(012)-oriented WMoPt$_{4}$ surface (space group Pmmm, No. 47); ML-DFT (r2SCAN); surface energy: 2.47 J m-2
(101)-oriented DyBiSe$_{3}$ surface (space group Pnma, No. 62); ML-r2SCAN+rVV10; surface energy: 0.51 J m-2
(10$\bar{1}$)-oriented HfNi$_{5}$C$_{3}$ surface (space group C2/m, No. 12); ML-DFT (r2SCAN); surface energy: 1.87 J m-2
(001)-oriented Lu$_{3}$Co$_{2}$CuN$_{3}$ surface (space group P4$_{2}$/mmc, No. 131); ML-DFT (r2SCAN); surface energy: 1.79 J m-2